Estimated by a model fitted to DFT

Calculations on hexagonal CuScO2(10-10)/cubic Na2O(110) with ML-estimated r²SCAN+rVV10 yield a work per unit area to separate the interface into two free surfaces of 1.05 J/m2.

With ML-estimated r²SCAN+rVV10, we obtain for hexagonal Ta2AlC(0001)/orthorhombic P(010) (remark: this method failed a lab check: work of separation) a work per unit area to separate the interface into two free surfaces of 3.07 J/m2.

With ML-estimated r²SCAN+rVV10, we obtain for orthorhombic Y3Ge5(001)/tetragonal Sn(110) a work per unit area to separate the interface into two free surfaces of 1.28 J/m2.

Calculations on tetragonal Mo2B(211)/tetragonal CoPt(101) with ML-estimated r²SCAN+rVV10 yield a work per unit area to separate the interface into two free surfaces of 4.55 J/m2.

With ML-estimated r²SCAN+rVV10, we obtain for hexagonal Co(0001)/orthorhombic In4Se3(010) (remark: this method failed a lab check: work of separation) a work per unit area to separate the interface into two free surfaces of 0.87 J/m2.

Calculations on tetragonal FeGa3(001)/cubic PbSe(100) with ML-estimated r²SCAN+rVV10 yield a work per unit area to separate the interface into two free surfaces of 0.9 J/m2.

With ML-estimated r²SCAN+rVV10, we obtain for P63/mmc Nb2AlC(0001) on Im-3m Mo(100) a work per unit area to separate the interface into two free surfaces of 4.94 J/m2.

Calculations on the MgWO4(−111)–Hf(0001) interface with ML-estimated r²SCAN+rVV10 (remark: this method failed a lab check: a work of adhesion's change between two substrates) yield a reversible work per unit area to separate the interface into two free surfaces of 2.94 J/m2.